# A fitted model's guesses for materials that may not exist (not calculations)

Within ML-HSE06, molybdenum replacing nitrogen in YSi3N5 (P2_12_12_1, orthorhombic) (remark: further charges may be stable) is found to have a transition level above valence band (0/-1) of 3.31 eV.
Pb vacancy in PbLuAuS3 (Cmcm) was studied in ML-r2SCAN with HSE06 band edges (remark: further charges may be stable), where its transition level above valence band (0/-1) equals 0.00 eV.
Within ML-r2SCAN with HSE06 band edges, interstitial hydrogen in TmMoO4F (C2/m, monoclinic) (remark: further charges may be stable; 4f levels left out) is found to have a transition level above valence band (0/-1) of 4.97 eV.
Within ML-HSE06, nickel replacing zinc in barium zinc diphosphate (P-1, triclinic) (remark: further charges may be stable) is found to have a transition level above valence band (0/-1) of 5.15 eV.
Nitrogen replacing oxygen in RbTl2BO3 (Pmmn, orthorhombic) was studied in ML-DD-RSH-CAM (remark: further charges may be stable), where its transition level above valence band (0/-1) equals 2.07 eV.
Lithium replacing zinc in Zn3TeSe2 (P3m1, trigonal) was studied in ML-r2SCAN+rVV10 with HSE06 band edges (remark: further charges may be stable), where its transition level above valence band (0/-1) equals 0.06 eV.
Within ML-HSE06, C on O's site in Ca4P6O19 (P-1) (remark: further charges may be stable) is found to have a transition level above valence band (0/-1) of 3.01 eV.
Within ML-HSE06, tellurium replacing oxygen in yttrium sesquioxide (Pnma, orthorhombic) (remark: further charges may be stable) is found to have a transition level above valence band (0/-1) of 3.97 eV.
A vacancy on the tin sublattice in Zn2SnSiP4 (I-4, tetragonal) was studied in ML-HSE06 (remark: further charges may be stable), where its transition level above valence band (0/-1) equals 1.56 eV.
Within ML-DD-RSH-CAM, cadmium replacing boron in MgSn(BO3)2 (R-3, rhombohedral) (remark: further charges may be stable) is found to have a transition level above valence band (0/-1) of 3.76 eV.
Within ML-HSE06, C on O's site in Al2Mo3O12 (Pbcn) (remark: further charges may be stable) is found to have a transition level above valence band (0/-1) of 3.71 eV.
Within ML-DD-RSH-CAM, interstitial hydrogen in Tm6UO12 (R-3, rhombohedral) (remark: further charges may be stable; 4f levels left out) is found to have a transition level above valence band (0/-1) of 4.43 eV.